Predictions of a model fitted to DFT (not simulated directly):

formula, symmetry, method, remark, result
Cs2Ga7PbF25, P-1, ML-r²SCAN, -, electron band mass 0.91 m_0
TiN(110)–1L-GaSe interface, -, ML-r2SCAN+rVV10 with HSE06 band edges, this method failed a lab check, n-type SBH 0.90 eV
tetragonal ScRhCu₂, P4mm, ML-r²SCAN, -, compression modulus 145 GPa
orthorhombic SrRh₂O₄, Pnma, ML-r²SCAN, -, enthalpy of formation -1.61 eV per atom